A fitted model's guesses for possibly hypothetical materials

Zn3Ag4HgSb4 in C2/m, no. 12
functional: ML-r2SCAN
predicted band gap: 0.00 eV

SiIr3Se3 in P63/m, no. 176
functional: ML-r²SCAN+rVV10
predicted band gap: 0.00 eV